monolayer PtS2 on ZrTe2 was studied in ML-r2SCAN+rVV10 with HSE06 band edges (remark: this method failed a lab check), where its electron barrier equals 0.79 eV.
monolayer PtSe2 on Ti(10-11) was studied in ML-r2SCAN+rVV10 with HSE06 band edges (remark: this method failed a lab check), where its electron barrier equals 1.68 eV.
TiS2/1L-MoSSe (Se side down) was studied in ML-r2SCAN+rVV10 with HSE06 band edges (remark: this method failed a lab check), where its electron barrier equals 1.81 eV.
Within ML-r2SCAN+rVV10 with HSE06 band edges, TiC(100)/1L-ZrNCl (remark: this method failed a lab check) is found to have an electron barrier of 0.20 eV.
ZrSiTe/1L-ZrSe2 was studied in ML-r2SCAN+rVV10 with HSE06 band edges (remark: this method failed a lab check), where its electron barrier equals 0.28 eV.
Within ML-r2SCAN+rVV10 with HSE06 band edges, monolayer ZrS3 on TiN(100) (remark: this method failed a lab check) is found to have an electron barrier of 0.15 eV.
MoSi2(110)/1L-GaTe was studied in ML-r2SCAN+rVV10 with HSE06 band edges (remark: this method failed a lab check), where its electron barrier equals 0.49 eV.
Within ML-r2SCAN+rVV10 with HSE06 band edges, Cu(110)/1L-WSSe (S side down) (remark: this method failed a lab check) is found to have an electron barrier of 0.42 eV.
IrO2(110)/1L-HfS2 was studied in ML-r2SCAN+rVV10 with HSE06 band edges (remark: this method failed a lab check), where its electron barrier equals 0.98 eV.
monolayer MoSSe (Se side down) on RuAl(110) was studied in ML-r2SCAN+rVV10 with HSE06 band edges (remark: this method failed a lab check), where its electron barrier equals 0.92 eV.
Within ML-r2SCAN+rVV10 with HSE06 band edges, Cu(110)/1L-WS2 (remark: this method failed a lab check) is found to have an electron barrier of 0.56 eV.
Within ML-r2SCAN+rVV10 with HSE06 band edges, NiTe2/1L-GaTe (remark: this method failed a lab check) is found to have an electron barrier of 0.92 eV.